Estimates for ideal, clean interfaces

F-43m CdS(110) on I4/m Ba2CaWO6(001) by ML-predicted r2SCAN+rVV10 -> W_sep 0.9 J m⁻²
trigonal BaMg2P2(0001) grown on tetragonal TlInTe2(100) by ML-predicted r2SCAN+rVV10 -> W_sep 0.45 J m⁻²
Pm-3m YPd3(100) on F-43m GaAs(110) by ML-predicted r2SCAN+rVV10 (remark: this method failed a lab check: work of separation) -> W_sep 2.23 J m⁻²
cubic ZrC(100) grown on monoclinic Pt6Si5(001) by ML-predicted r2SCAN+rVV10 -> W_sep 2.62 J m⁻²
hexagonal Be(10-10) grown on orthorhombic BeO2H2(001) by ML-predicted r2SCAN+rVV10 (remark: this method failed a lab check: work of separation) -> W_sep 0.79 J m⁻²
hexagonal Hf(0001) grown on trigonal Ag2F(01-11) by ML-predicted r2SCAN+rVV10 -> W_sep 3.77 J m⁻²
Fm-3m Au(110) on Pm-3m RuAl(111) by ML-predicted r2SCAN+rVV10 -> W_sep 3.37 J m⁻²
Nb(110) bonded to TaN-ended Ta2N(10−11) by ML-predicted r2SCAN+rVV10 (remark: this method has passed no lab check, and failed one on pairs that react) -> W_sep 3.52 J m⁻²
Tl(0001) bonded to TiAl-ended Ti3AlC(001) by ML-predicted r2SCAN+rVV10 (remark: this method has passed no lab check, and failed one on pairs that react) -> W_sep 1.62 J m⁻²
cubic ThTe(100) grown on cubic GaAs(100) by ML-predicted r2SCAN+rVV10 (remark: this method failed a lab check: work of separation) -> W_sep 2.98 J m⁻²
tetragonal MnPt(110) grown on cubic ScF3(110) by ML-predicted r2SCAN+rVV10 (remark: this method failed a lab check: work of separation) -> W_sep 0.76 J m⁻²
rhombohedral Ni3C(01-12) grown on cubic NiSi2(111) by ML-predicted r2SCAN+rVV10 -> W_sep 4.18 J m⁻²